Estimated by a model fitted to DFT

ML-HSE06 gives the +2 state of Sn interstitial in ZnS (space group F-43m) (zinc-blende) a migration barrier of 1.07 eV.
ML-HSE06 predicts that the Zr-on-In substitution directly beside Y at a site normally held by In in bixbyite In2O3 has a binding energy (attraction positive) for Y_In(0) + Zr_In(+1) → Y_In–Zr_In(+1) of 0.07 eV.
surrogate HSE06 gives an extra Fe atom between lattice sites as a nearest neighbour of the Nb_Hf substitutional defect in monoclinic HfO2 a binding energy (positive if they attract) (Nb_Hf(0) + Fe_i(0) → Nb_Hf–Fe_i(0)) of 0.33 eV.
surrogate HSE06 predicts that a nearest-neighbor pair of interstitial Co and Ga in place of one Zn atom in InGaZnO4 (space group P2/m) (an ordered alloy) (remark: shallow levels aren't counted) has a transition level above valence band (+3/+2) of 1.36 eV.
ML-estimated HSE06 predicts that a Be_Ge substitution next to a V_O vacancy in alpha-quartz GeO2 (space group P3121) has a binding energy (positive if they attract) (Fermi level at mid-gap) of 3.47 eV.
surrogate HSE06 predicts that Mn at an interstitial site next to one Ge atom in place of a host Zn atom in zinc-blende ZnTe has a binding energy in the neutral charge state of 0.4 eV.
estimated HSE06 predicts that the B_N-Ta_B complex in h-BN (space group P63/mmc) has a binding energy of the complex formed via B_N(0) + Ta_B(+1) → B_N–Ta_B(+1) of 3.06 eV.
ML-predicted HSE06 gives F in place of one O atom paired with a Mn interstitial in tetragonal SnO (remark: shallow levels aren't counted) a transition level below conduction band (+3/+2) of 0.48 eV.
estimated HSE06 predicts that Al on Y's site next to Cd on Y's site in cubic Y2O3 (remark: shallow levels aren't counted) has a location of ε(0/-1) above the valence band edge of 1.32 eV.
ML-HSE06 predicts that a vacancy of Ga next to interstitial Cu in wurtzite GaN has a binding energy in the neutral charge state of 5.36 eV.
ML-HSE06 predicts that a F_i interstitial beside S on the O site in Hf0.5Zr0.5O2 in hafnia's polar orthorhombic form, with Hf and Zr in alternate (001) planes (remark: shallow levels aren't counted) has a transition level above valence band (+5/+3) of 1.29 eV.
ML-predicted HSE06 predicts that Ge substituting for Si complexed with vanadium substituting for Si in zinc blende silicon carbide has an association energy (Ge_Si^{0} + vanadium_Si^{+} ⇌ (Ge_Si–vanadium_Si)^{+}, positive = bound) of -0.01 eV.
estimated HSE06 gives a nearest-neighbor pair of Nb on the Zn site and substitutional Na on the Zn sublattice in zincite (ZnO) a binding energy associated with Na_Zn(-1) + Nb_Zn(+3) → Na_Zn–Nb_Zn(+2) of 1.47 eV.
ML-HSE06 gives the Mn_Si-V_Si pair in charge state 0 in Si (diamond-cubic) a migration barrier of 1.38 eV.
ML-HSE06 gives the nearest-neighbour pair of Li substituting for Mg and Cu at an interstitial site in B1 MgO (remark: shallow levels aren't counted) a thermodynamic charge transition level (0/-2) from the valence band of 6.34 eV.
ML-HSE06 predicts that the Be_Zr-C_Zr complex in monoclinic ZrO2 (remark: shallow levels aren't counted) has a -2/-4 level, VBM-referenced of 4.46 eV.